the crystalline Hf3In–a-Al2O3 interface was studied in ML-r2SCAN (remark: a learned potential made the glass; this method failed a lab check), where its effective work function (EWF) equals 3.67 eV.

Within ML-r2SCAN, the crystalline Ni3Tc–a-ZrO2 interface, with 4.5 interfacial O atoms per nm² (remark: a learned potential made the glass; this method failed a lab check) is found to have an effective work function (EWF) of 4.91 eV.

the Pb3La–a-SiO2 interface was studied in ML-r2SCAN (remark: a learned potential made the glass; this method failed a lab check), where its effective work function (EWF) equals 3.70 eV.

the crystalline V3NbC4–a-ZrO2 interface was studied in ML-r2SCAN (remark: a learned potential made the glass; this method failed a lab check), where its effective work function (EWF) equals 4.22 eV.

the crystalline TaWN2–a-Al2O3 interface was studied in ML-r2SCAN (remark: a learned potential made the glass; this method failed a lab check), where its effective work function (EWF) equals 4.83 eV.

Within ML-r2SCAN, CuCd on amorphous ZrO2 (remark: a learned potential made the glass; this method failed a lab check) is found to have an effective work function (EWF) of 3.92 eV.

the Ru3Al–a-HfO2 interface, with 4.5 interfacial O atoms per nm² was studied in ML-r2SCAN (remark: a learned potential made the glass; this method failed a lab check), where its effective work function (EWF) equals 4.59 eV.

Within ML-r2SCAN, the crystalline CoNbN2–a-Al2O3 interface (remark: a learned potential made the glass; this method failed a lab check) is found to have an effective work function (EWF) of 3.82 eV.